Estimated by a model fitted to DFT

Within estimated r²SCAN+rVV10, cubic ZrO2 (110) on top of SrCaGe (100) is found to have an ideal work of separation of 1.31 J m-2.
Within estimated r²SCAN+rVV10, Na (100) on top of Ti3AlC2 (0001) is found to have an ideal work of separation of 1.21 J m-2.
HfGeTe4 (010) on top of GaP (110) was studied in estimated r²SCAN+rVV10, where its ideal work of separation equals 0.36 J m-2.
Within estimated r²SCAN+rVV10, P63/mcm Hf5Ge3(0001) on Pnma YCuS2(001) (remark: this method failed a lab check: work of separation) is found to have an ideal work of separation of 1.5 J m-2.
Within estimated r²SCAN+rVV10, CsBr (110) on top of InTaO4 (110) is found to have an ideal work of separation of 0.47 J m-2.
Within estimated r²SCAN+rVV10, ZrB2 (0001) on top of Zn2V2O7 (110) (remark: this method failed a lab check: work of separation) is found to have an ideal work of separation of 3.57 J m-2.
P63/mmc Co(0001) on Pm-3m TbHg(100) was studied in estimated r²SCAN+rVV10, where its ideal work of separation equals 3.46 J m-2.
Within estimated r²SCAN+rVV10, ScAl3 (111) on top of Nb2GaC (0001) is found to have an ideal work of separation of 3.86 J m-2.
Within estimated r²SCAN+rVV10, P6/mmm BaAg5(10-10) on Fm-3m MgO(100) (remark: this method failed a lab check: work of separation) is found to have an ideal work of separation of 0.62 J m-2.
Within estimated r²SCAN+rVV10, P6/mmm MgB2(10-10) on P63/mmc Mo2GaC(10-12) is found to have an ideal work of separation of 4.3 J m-2.
Within estimated r²SCAN+rVV10, TiSe2 (0001) on top of Cu2O (111) (remark: this method failed a lab check: work of separation) is found to have an ideal work of separation of 0.76 J m-2.
Fm-3m Ac(111) on I4/mmm Mn2Au(001) was studied in estimated r²SCAN+rVV10, where its ideal work of separation equals 2.36 J m-2.
the RuAl (110)/rutile-type GeO2 (101) interface was studied in estimated r²SCAN+rVV10 (remark: this method failed a lab check: a work of adhesion's change between two substrates), where its ideal work of separation equals 2.85 J m-2.
Within estimated r²SCAN+rVV10, Im-3m W(110) on P-31m Ta2N(0001) is found to have an ideal work of separation of 6.68 J m-2.
Er (0001) on top of LaOF (101) was studied in estimated r²SCAN+rVV10 (remark: this method failed a lab check: work of separation), where its ideal work of separation equals 1.42 J m-2.
Within estimated r²SCAN+rVV10, LuN (100) on top of monoclinic ZrO2 (11-1) is found to have an ideal work of separation of 1.23 J m-2.
SrZnF4 (001) on top of NaYS2 (10-14) was studied in estimated r²SCAN+rVV10, where its ideal work of separation equals 1.05 J m-2.
KNbO3 (010) on top of Na2Se (111) was studied in estimated r²SCAN+rVV10, where its ideal work of separation equals 0.44 J m-2.
Within estimated r²SCAN+rVV10, RuSi (110) on top of RbCl (100) is found to have an ideal work of separation of 0.33 J m-2.
Re (0001) on top of PaIr3 (100) was studied in estimated r²SCAN+rVV10, where its ideal work of separation equals 5.04 J m-2.
Ta3S2 (010) on top of La3TaO7 (001) was studied in estimated r²SCAN+rVV10 (remark: this method failed a lab check: work of separation), where its ideal work of separation equals 0.69 J m-2.
ε-GaSe (0001) on top of RbLuSe2 (10-14) was studied in estimated r²SCAN+rVV10, where its ideal work of separation equals 0.27 J m-2.
Within estimated r²SCAN+rVV10, ZrTe (10-10) on top of YGe3 (010) is found to have an ideal work of separation of 1.93 J m-2.
Within estimated r²SCAN+rVV10, NiGe (001) on top of MgAu (110) is found to have an ideal work of separation of 1.98 J m-2.